Estimated by a model fitted to DFT

Crystal & Functional & Remark & Result \\
\hline
I4/mmm In(001) on I4/m Ti4O5(100) & surrogate r²SCAN+rVV10 & - & interface separation energy 1.46 J/m² \\
HfSe2(0001)/Ag2O3(010) interface & surrogate r²SCAN+rVV10 & - & interface separation energy 0.59 J/m² \\
KI(100)/cubic GaN(100) interface & surrogate r²SCAN+rVV10 & - & interface separation energy 0.49 J/m² \\
TiSi2(001) (Cmcm)/CaO(100) interface & surrogate r²SCAN+rVV10 & this method failed a lab check: work of separation & interface separation energy 0.88 J/m² \\
Pm-3m TiTc(100) on Fm-3m La(111) & surrogate r²SCAN+rVV10 & - & interface separation energy 3.78 J/m² \\
Au(110)/Co2MnGa(110) interface & surrogate r²SCAN+rVV10 & - & interface separation energy 3.08 J/m² \\
Pm-3m HoTl(110) on P21/c La2SiO5(100) & surrogate r²SCAN+rVV10 & this method failed a lab check: work of separation & interface separation energy 1.31 J/m² \\
Pb(111) on KCl(110) (rock salt structure) & surrogate r²SCAN+rVV10 & this method failed a lab check: a work of adhesion's change between two substrates & work of interfacial separation per unit area 0.29 J/m² \\
InTe(100)/InNbO4(110) interface & surrogate r²SCAN+rVV10 & this method failed a lab check: work of separation & interface separation energy 0.75 J/m² \\
Ba5Ta4O15(0001)/Li2O(111) interface & surrogate r²SCAN+rVV10 & - & interface separation energy 0.71 J/m² \\
CuSe2(010)/rock-salt NbN(100) interface & surrogate r²SCAN+rVV10 & - & interface separation energy 1.38 J/m² \\
P42/mnm IrO2(100) on Fm-3m VN(100) & surrogate r²SCAN+rVV10 & - & interface separation energy 2.36 J/m² \\
Zr2InN(0001)/Bi2TeO5(100) interface & surrogate r²SCAN+rVV10 & this method failed a lab check: work of separation & interface separation energy 4.16 J/m² \\
Ir2Si(001)/GaAs(100) interface & surrogate r²SCAN+rVV10 & this method failed a lab check: work of separation & interface separation energy 2.38 J/m² \\
Au(001) on a Sc-terminated ScB2(0001) substrate & surrogate r²SCAN+rVV10 & this method has passed no lab check, and failed one on pairs that react & work of interfacial separation per unit area 3.88 J/m² \\
hexagonal Co(10-10)/Mg(0001) interface & surrogate r²SCAN+rVV10 & - & interface separation energy 2.78 J/m² \\
Hf(10-10)/Ga3PO7(11-20) interface & surrogate r²SCAN+rVV10 & this method failed a lab check: work of separation & interface separation energy 4.07 J/m² \\
TaS2(0001)/rhombohedral CuAlO2(11-20) interface & surrogate r²SCAN+rVV10 & this method failed a lab check: work of separation & interface separation energy 0.71 J/m² \\
TmAu(111)/BaAgP(0001) interface & surrogate r²SCAN+rVV10 & this method failed a lab check: work of separation & interface separation energy 1.38 J/m² \\
NiB(111)/Al(111) interface & surrogate r²SCAN+rVV10 & - & interface separation energy 2.59 J/m² \\
ε-GaSe(0001)/BaO2(110) interface & surrogate r²SCAN+rVV10 & - & interface separation energy 0.32 J/m² \\
PtTe2(0001)/Al(110) interface & surrogate r²SCAN+rVV10 & - & interface separation energy 0.79 J/m² \\
P-3m1 BaMg2As2(0001) on R-3m RbDyS2(10-11) & surrogate r²SCAN+rVV10 & - & interface separation energy 0.54 J/m² \\
HfTe2(0001)/NiSi2(111) interface & surrogate r²SCAN+rVV10 & - & interface separation energy 0.54 J/m² \\